Surrogate-model predictions for possibly hypothetical materials.

AuWS$_2$ in P$\bar{6}$m2 by ML-HSE06 -> predicted band-gap energy 0.00 eV
NaClF$_2$ in R$\bar{3}$m by ML-HSE06 -> predicted band-gap energy 4.43 eV
La$_5$LuI$_5$ in C2/m by ML-HSE06 -> predicted band-gap energy 0.00 eV
Sr$_3$(SO$_4$)F$_4$ in Pmma by ML-HSE06 -> predicted band-gap energy 7.32 eV
CdBe$_3$Se$_4$ in P$\bar{4}$3m by ML-HSE06 -> predicted band-gap energy 3.46 eV
SrCa$_2$LaNiYNb$_2$O$_{12}$ in Cc by ML-HSE06 -> predicted band-gap energy 4.36 eV
MnTh$_6$Cl$_{15}$ in Im$\bar{3}$m by ML-HSE06 -> predicted band-gap energy 0.21 eV
Zn8TeSe4S3 in P3m1 by ML-HSE06 -> predicted band-gap energy 1.64 eV
P2O3(SO4)2 in C2/c by ML-GW (G0W0 from HSE06) -> predicted band-gap energy 9.60 eV
Hg$_2$Sb$_2$S$_5$ in C2/m by ML-HSE06 -> predicted band-gap energy 1.53 eV
Sr$_2$LuWO$_6$ in Cmme by ML-HSE06 -> predicted band-gap energy 1.03 eV
CsNbO$_3$ in C2/m by ML-HSE06 -> predicted band-gap energy 4.87 eV